Output of a DFT surrogate for materials that may not exist (not calculations)

formula	space group	theory	room-temperature resistivity [μΩ-cm]
Mn4AlSi2BN8	P31m	ML-PBEsol + SOC	68
YZrCo$_4$Si$_3$	P2$_1$/m	ML-DFT (r2SCAN)	54
Sr$_2$RuAuN	P4/mmm	ML-DFT (PBEsol)	13
Pd2Si	Pmmn	ML-DFT (r2SCAN)	14
NbRhIn	P6$_3$/mmc	ML-DFT (PBEsol)	31
SrRu$_2$As$_2$	I4/mmm	ML-DFT (r2SCAN)	29
CaTaCo$_3$Si$_2$Ge	Cmcm	ML-DFT (r2SCAN)	34
Y$_6$RhPd$_2$	P2$_1$/c	ML-DFT (r2SCAN)	205
DyRu2Ge2	I4/mmm	ML-DFT (r2SCAN)	19
YPd$_4$Cu$_6$Au$_2$	Immm	ML-DFT (r2SCAN)	8
MgPd$_3$Ga	Cmcm	ML-DFT (r2SCAN)	7
SmHf3Ga2Co3B6	P4/m	ML-DFT (PBEsol)	51